Compound & Symmetry & System & Functional & Remark & Result \\
\hline
BiTaO4(010)/Y6WO12(10-11) heterojunction & - & - & ML-r²SCAN+rVV10 with HSE06 band edges & - & valence offset (film less substrate) 0.37 eV \\
triclinic BaZnSi2C3O12(001) slab & P-1, No. 2 & - & an ML model of the study of adsorption in HSE06+D4 (starting from r²SCAN's structures) & - & adsorption energy of OH by HSE06+D4 2.36 eV \\
non-crystalline SiO2–Al2O3 (95.3 mol% SiO2, 4.7 mol% Al2O3) & - & - & an ML model of a learned potential & - & density 2.20 g/cm³ \\
Ni3B/InAs(110) interface & - & - & ML-DFT (r2SCAN) & - & interface energy 1.12 J/m² \\
amorphous Zr53Al26Bi21 oxide & - & - & ML-r²SCAN with HSE06's shift & a learned potential made the glass; this method failed a lab check & predicted Tauc gap 4.19 eV \\
orthorhombic Hf2TiO6 & Pbcn, No. 60 & - & ML-DFT (r2SCAN) & - & static permittivity 32.2 \\
orthorhombic ordered Mg0.5Cd0.25Zn0.25O(110) slab & Pmn21, No. 31 & from the bulk band edges & ML-DFT (r2SCAN) & - & ionization potential 6.00 eV \\
orthorhombic ScGaTe3 & Ama2, No. 40 & - & ML-DFT (r2SCAN) & - & predicted band gap 0.64 eV \\